Learned estimates of DFT results for known or invented materials (not calculations)

Compound & Space group & Functional & Remark & top zone-centre optical mode [cm⁻¹] \\
\hline
monoclinic Co$_2$MgRuO$_6$ & P2$_1$/c & ML-DFT-r2SCAN & without LO-TO splitting & 700 \\